Machine-learning estimates (not simulated directly):

ML-r2SCAN gives Ca2LaMgN (P4/mmm, #123) a plasma frequency of 2.5 eV.
ML-r2SCAN+rVV10 with HSE06 band edges predicts that P63/mmc Mg(10-11) on C2/m Al2O3(100) (remark: this method failed a lab check) has an electron barrier of 1.6 eV.
ML-HSE06 gives Pr substituting for Cd in CdZnO2 (Pna2_1, #33) (remark: further charges may be stable; 4f levels left out) a transition level above valence band (+1/0) of 1.5 eV.
ML-r2SCAN gives Nb4GaSi2(023) surface (Cmcm, #63) a surface energy of 2.2 J/m².
ML-HSE06 predicts that Ba4HfSc4TiO14 (C2/c, #15) has an electronic permittivity of 4.3.
ML-r2SCAN+rVV10 predicts that NiP2S6 (C2, #5) has a shear modulus of 19 GPa.
ML-r2SCAN gives NbPd6Tl (P4/mmm, #123) a formation energy of -0.4 eV per atom.
ML-r2SCAN gives AgCu4Ga5 (C2/m, #12) a plasma frequency of 6.9 eV.